Properties predicted by machine learning for possibly hypothetical materials (not simulated directly).

Calculations on a neutral vacant O site (VO) in Li4Cu3Ni3Ti2O16 (space group C2) (oxygen chemical potential at its upper limit) with ML-r2SCAN meta-GGA yield a defect formation energy of 0.43 eV.